# Properties predicted by machine learning for possibly hypothetical materials

crystal; symmetry; functional; remark; result
Ba3Pt(O2)4; I4/mcm; ML-r2SCAN meta-GGA; -; ΔEf -1.65 eV/atom
Sc3TaPS2; P4mm; ML-r2SCAN+rVV10; -; G-modulus 72 GPa
Ga8Al7BiAs8P8; P1; ML-r2SCANh; -; ΔEf -0.50 eV/atom
amorphous silicon scandium tantalum oxynitride (Si0.71Sc0.25Ta0.04O1.286N0.406); -; ML-r2SCAN meta-GGA; a learned potential made the glass; ΔE_form -2.58 eV/atom
Ba2HfZrN4; P4mm; ML-r2SCAN meta-GGA; without LO-TO splitting; highest phonon wavenumber at q = 0 (without LO–TO splitting) 730 1/cm
Ta5Nb6Mo; Cmmm; ML-r2SCAN meta-GGA; -; unscreened plasma frequency 7.16 eV
MgSnAs2; P-4m2; ML-HSE06 hybrid DFT; -; estimated E_gap 0.86 eV
AuCu/H-terminated diamond(001) interface; -; ML-r2SCAN with HSE06 band edges; this method failed a lab check; Schottky barrier height for electrons 4.91 eV